Machine-learning estimates for real and hypothetical materials (not simulated directly).

CaSi on top of N-terminated diamond(110) | ML-r²SCAN | interface energy E_int 4.60 J/m²
amorphous Ti0.68Ta0.23W0.09 | ML-r²SCAN (remark: a learned potential made the glass; the modulus is about 15% above a fully relaxed glass's) | Young's modulus 98 GPa
amorphous Ge0.26Se0.44S0.3 | ML-r2SCAN+D3 (remark: a learned potential made the glass) | E_form -0.16 eV/atom
LiC(011)/AlN(10-10) stack | ML-r2SCAN+rVV10 with HSE06 band edges | VBM of LiC relative to AlN -1.00 eV
LuZrNb6O12 (P6322, hexagonal) | ML-r²SCAN | hole eff. mass 1.44 m_e
Ca9Nb2MoN12 (P2/c, monoclinic) | ML-r²SCAN | electronic contribution to the dielectric constant from r2SCAN 6.56
LiPt2H7 (I4/mmm) | ML-r²SCAN | enthalpy of formation -0.14 eV/atom
AlSb (aluminum antimonide) (P63mc, hexagonal), Mg-for-Al substitution (Mg_Al), defect formation energy minimized over growth conditions | ML-r2SCAN+rVV10 with HSE06 band edges (remark: further charges may be stable) | defect formation energy with E_F halfway between the VBM and CBM 0.07 eV
WFe14Si (Cmmm), (010) surface | ML-r²SCAN | E_surf 2.42 J/m²
In24TaV7O56 (Fmm2, orthorhombic) | ML-G0W0 with spin-orbit coupling | predicted E_g 3.02 eV
BAlO3 (R-3), Co on B's site | an ML model of the study of a defect (r2SCAN, against HSE06's band edges, with one trapped carrier's self-interaction removed) (remark: further charges may be stable) | energy of formation of the defect with the Fermi energy at the gap centre, in the growth limit that favours it 1.16 eV
interface of GaAs0.5Sb0.5 with Hg0.0625Cd0.8125Mg0.125S0.8125Se0.1875 (substrate: In0.9375Al0.0625As(001)) | ML-HSE06+SOC (remark: this method failed a lab check) | VBM of GaAs0.5Sb0.5 relative to Hg0.0625Cd0.8125Mg0.125S0.8125Se0.1875 1.58 eV
Sc4PtTe4 (I4/m) | ML-r²SCAN | bulk modulus K 51.4 GPa
LaZn on c-BN(001) | ML-r2SCAN with HSE06 band edges (remark: this method failed a lab check) | Schottky barrier height for electrons 3.64 eV
Zn4Fe6Cu2Rh (P6/mmm, hexagonal) | ML-r²SCAN | plasma frequency 4.52 eV
CaPb3Zr4O12 (P1, triclinic), at 300 kelvin | ML-r²SCAN | isotopically pure lattice thermal conductivity 1.30 W m⁻¹ K⁻¹